Machine-learning estimates, not calculations

| Crystal | Functional | Remark | Work of separation W_sep [J/m²] |
|---|---|---|---|
| tetragonal NbIr(101)/tetragonal NbAs(001) interface | ML-r2SCAN+rVV10 | - | 4.61 |
| hexagonal Ti2AlC(0001)/rhombohedral BiAlO3(11-20) interface | ML-r2SCAN+rVV10 | this method failed a lab check: work of separation | 4.38 |
| cubic GeTe(110)/trigonal TiS2(0001) interface | ML-r2SCAN+rVV10 | - | 0.39 |
| hexagonal Ti(0001)/cubic Cu(100) interface | ML-r2SCAN+rVV10 | - | 4.27 |
| Fe(110)/Y-ended aluminium diboride-structured YB2(0001) interface | ML-r2SCAN+rVV10 | this method has passed no lab check, and failed one on pairs that react | 3.24 |
| I41/a BaWO4(001) on F-43m TiCoSb(110) | ML-r2SCAN+rVV10 | - | 0.82 |
| cubic ThGe(100)/cubic BaSnO3(110) interface | ML-r2SCAN+rVV10 | this method failed a lab check: work of separation | 2.17 |
| cubic YH2(110)/orthorhombic BiVO4(010) interface | ML-r2SCAN+rVV10 | this method failed a lab check: work of separation | 1.89 |
| Fm-3m NbC(100) on P-6m2 MoP(0001) | ML-r2SCAN+rVV10 | - | 4.2 |
| tetragonal Mo2N(001)/cubic LuMg(100) interface | ML-r2SCAN+rVV10 | - | 2.88 |
| cubic YPd3(110)/rhombohedral NaInSe2(11-20) interface | ML-r2SCAN+rVV10 | this method failed a lab check: work of separation | 1.93 |
| monoclinic TiO(20-1)/hexagonal NbSi2(10-10) interface | ML-r2SCAN+rVV10 | - | 2.43 |
| hexagonal Sr(0001)/tetragonal TlInTe2(100) interface | ML-r2SCAN+rVV10 | this method failed a lab check: work of separation | 1.27 |
| cubic InTe(100)/cubic MgAu(110) interface | ML-r2SCAN+rVV10 | - | 1.07 |
| Im-3m K(111) on Pm-3m LaSn3(111) | ML-r2SCAN+rVV10 | - | 0.7 |
| orthorhombic Fe3Al2Si4(001)/hexagonal MoS2(0001) interface | ML-r2SCAN+rVV10 | this method failed a lab check: work of separation | 1.15 |
| cubic YSb(100)/cubic YPt3(110) interface | ML-r2SCAN+rVV10 | - | 2.8 |
| cubic Ir(110)/orthorhombic LaRh(001) interface | ML-r2SCAN+rVV10 | - | 3.96 |
| Ni(001)/thortveitite-structured Y2Si2O7(111) interface | ML-r2SCAN+rVV10 | this method failed a lab check: a work of adhesion's change between two substrates | 1.22 |
| Al3Sc(111)/In2O3(11−20) (corundum type) interface | ML-r2SCAN+rVV10 | this method failed a lab check: a work of adhesion's change between two substrates | 2.31 |
| orthorhombic ScSi(001)/tetragonal MgF2(100) interface | ML-r2SCAN+rVV10 | this method failed a lab check: work of separation | 0.69 |
| Pm-3m HfRu(111) on Pm-3m SrHg(110) | ML-r2SCAN+rVV10 | - | 2.41 |
| Fm-3m Ca(100) on P63/mmc Ru(10-11) | ML-r2SCAN+rVV10 | - | 2.57 |
| hexagonal Zr5Si3(10-10)/rhombohedral KHoS2(10-14) interface | ML-r2SCAN+rVV10 | this method failed a lab check: work of separation | 1.59 |